{"compound": "monoclinic InMoO6", "space_group": "C2/m", "method": "ML-HSE06 hybrid DFT", "predicted band gap [eV]": 3.17}
{"compound": "monoclinic La2Ga4O9", "space_group": "C2/m", "method": "ML-HSE06 hybrid DFT", "predicted band gap [eV]": 4.89}
{"compound": "rhombohedral CrTi3Se6", "space_group": "R-3", "method": "ML-HSE06 hybrid DFT", "predicted band gap [eV]": 0.00}
{"compound": "rhombohedral K3UTe4", "space_group": "R-3", "method": "ML-HSE06 hybrid DFT", "predicted band gap [eV]": 1.33}
{"compound": "orthorhombic K2BiMoO4(PO4)", "space_group": "Ibca", "method": "ML-HSE06 hybrid DFT", "predicted band gap [eV]": 4.95}
{"compound": "cubic (SF3)(BF4)", "space_group": "I23", "method": "ML-HSE06 hybrid DFT", "predicted band gap [eV]": 7.83}
{"compound": "monoclinic Zn5Ni24FeO30", "space_group": "C2/m", "method": "ML-HSE06 hybrid DFT", "predicted band gap [eV]": 2.51}
{"compound": "monoclinic Ti8O13", "space_group": "C2/m", "method": "ML-HSE06 hybrid DFT", "predicted band gap [eV]": 0.95}
{"compound": "triclinic Li2Al2W3TeO16", "space_group": "P1", "method": "ML-HSE06 hybrid DFT", "predicted band gap [eV]": 4.20}
{"compound": "orthorhombic RbPO2Cl2", "space_group": "Pnma", "method": "ML-HSE06 hybrid DFT", "predicted band gap [eV]": 6.50}
{"compound": "orthorhombic SnAlO3", "space_group": "Immm", "method": "ML-HSE06 hybrid DFT", "predicted band gap [eV]": 3.25}
{"compound": "trigonal Y6Ge3Te12Pt2S", "space_group": "P-3m1", "method": "ML-HSE06 hybrid DFT", "predicted band gap [eV]": 0.55}
{"compound": "SrHfAs2", "space_group": "R-3m", "method": "ML-HSE06 hybrid DFT", "predicted band gap [eV]": 0.00}
{"compound": "cubic Tb16WP15", "space_group": "Im-3m", "method": "ML-HSE06 hybrid DFT", "remark": "4f levels left out", "predicted band gap [eV]": 0.00}
{"compound": "SrSi2S5", "space_group": "R-3c", "method": "ML-HSE06 hybrid DFT", "predicted band gap [eV]": 3.89}
{"compound": "monoclinic Sr3TeO6", "space_group": "P21/c", "method": "ML-HSE06 hybrid DFT", "predicted band gap [eV]": 5.28}